Estimates for ideal, clean interfaces

[estimated r²SCAN+rVV10] Ti2GaN(0001)/rhombohedral Al2O3(0001) junction (remark: this method failed a lab check: work of separation): interface separation energy = 1.6 J m-2
[estimated r²SCAN+rVV10] LaNi2(110)/fcc Co(111) junction: interface separation energy = 3.3 J m-2